All results below come from a machine-learned surrogate that estimates what the named method would give; none is a calculation or measurement. Some random noise has been added.

For the pair binding energy for HfO2 (P21/c) with the Sr_Hf substitutional defect sitting right next to one Nb atom in an interstitial position (remark: all defects neutral), the ML-estimated HSE06 value is about 6.0 eV.
In the ML-estimated r2SCAN description of an interface between Lu5Si3 and Si(001) containing an extra Ni atom between lattice sites (remark: an idealized interface), the segregation energy (best interface site versus semiconductor bulk, negative values favour pile-up) is -1.6 eV.
Modelling the nearest-neighbour configuration of a single P atom replacing W and the Zn interstitial in bulk 2H-WSe2 with ML-estimated HSE06, one finds that the binding energy (separated minus paired, all defects neutral) is 2.3 eV.
System: the N interstitial in the interfacial region of amorphous Ta0.8Zr0.2O2.4/SiGe3(001) (remark: an idealized interface; a learned potential made the glass); functional: ML-estimated r2SCAN; bulk-to-interface segregation energy: -2.1 eV.
For the interface between Pb(001) and NiSi(011) (MnP structure) containing N at a dose of 4.5e14 cm^-2 (remark: not checked against measurements), ML-estimated r2SCAN gives the work of separation (relaxed separated slabs minus the joined interface, per unit area, with the impurity on its preferred side) as about 1.1 J/m2.
This section concerns an interstitial Hf atom at the plane of contact between V4As3 and Si(111) (remark: an idealized interface), whose interface segregation energy (lowest-energy interface site minus semiconductor bulk site) in ML-estimated r2SCAN is -2.30 eV.
If you need the neutral-state binding energy for the first-neighbour pair formed by one Zr atom in place of a host Si atom and one Nb atom in an interstitial position in SiGe (F-43m), ML-estimated HSE06 gives 1.38 eV.
For a single Pd atom replacing Sn and Br occupying one O site side by side in SnO2, the pair binding strength (energy by which the neutral pair lies below its separate neutral constituents) expected from ML-estimated HSE06 is 3.1 eV.
Using ML-estimated HSE06, we find that the pairing energy (isolated neutral defects minus neutral pair, positive if bound) for Ba on the Cd sublattice and S occupying one Te site in adjacent positions in the CdTe (F-43m) lattice is 0.59 eV.
For the vacancy-dopant cluster BiIn3V in silicon, the cluster binding energy (isolated neutral vacancy and dopants minus the neutral cluster) at the ML-estimated HSE06 level of theory is 6.5 eV.
ML-estimated HSE06 puts the binding energy of the added interstitial for Zr at an interstitial site bound to a vacancy whose nearest neighbours include one Ga in silicon (remark: all defects neutral) at 2.7 eV.
This section concerns a pair of adjacent defects in Si comprising a single Mo interstitial and an extra Cu atom between lattice sites, whose pair binding energy (energy of the isolated neutral defects minus that of the neutral pair) in ML-estimated HSE06 is 0.89 eV.
The dopant segregation energy (positive if the dopant prefers the semiconductor interior to every interface site) that ML-estimated r2SCAN assigns to the P-on-Si substitution placed at the Pd-on-Si(110) interface (remark: an idealized interface) is -2.58 eV.
The ML-estimated r2SCAN functional places the relaxed separation energy per unit area for Mo(110) on ZrO2(210) (polar orthorhombic hafnia structure) with C at an areal density of 7.8 nm^-2 trapped beneath the film (remark: not checked against measurements) at 0.9 J/m².
For Fe(110) deposited over 5.3e14 Cl atoms per square centimetre on HfC(001) (rock salt structure) (remark: this method has passed no lab check, and failed one on pairs that react), ML-estimated r2SCAN+rVV10 gives the film-substrate work of separation (including relaxation, with the impurity remaining on the surface where it is more stable) as about 0.56 J/m2.
Within the ML-estimated HSE06 approximation, the binding energy (separated minus paired, all defects neutral) for β-Si3N4 with Pd occupying one Si site sitting right next to substitutional Se on the N site takes the value 6.0 eV.
